# Approximate values from a learned model for materials that may not exist (not simulated directly)

## MnP10Pt (Amm2)
ML-r²SCAN results
E_f: -0.19 eV/atom